Surrogate-model predictions

- I4/mmm Na2HgO2(001) on I-42d CuGaTe2(110): ML-predicted r²SCAN+rVV10 ideal work of separation (W_sep) 0.2 J/m^2